ML estimates for materials that may not exist (not simulated directly):

We ran ML-DFT (r2SCAN) on tetragonal Co4MgB4 in #86 and found that its ρλ along the worst axis is 43.7 ×10⁻¹⁶ Ω m².
We ran ML-r2SCAN+rVV10 on O16H14CuBrN2S3 in P-1 and found that its predicted hydrostatic deformation potential of the gap (dE_g/dlnV) is 0.38 eV.
When tetragonal dihydrogen monoxide (H2O) in #136 is calculated with ML-DFT (r2SCAN), the phonon contribution to the static permittivity is 2.16.
When LaGa2Al6 in P4/mmm is calculated with ML-DFT (r2SCAN), the D(E_F) is 0.406 per eV per atom.
We ran ML-r2SCAN+U on Sr3Cr2MoO9 in P-4m2 (at 300 K) and found that its wave-like tunneling share of κ_L in percent is 8.7.
When monoclinic ordered Bi2Te2.5S0.5 in #8 is calculated with ML-r2SCAN+rVV10, the atomic volume is 33.7 Å3/atom.
We ran ML-DFT (r2SCAN) on orthorhombic W3Rh21Mo5Ni6 in #25 and found that its spin polarisation of the current is 1 %.
When tetragonal WPt6Cu3CoTa in #99 is calculated with ML-DFT (r2SCAN), the product of resistivity and mean free path is 13.4 ×10⁻¹⁶ Ω m².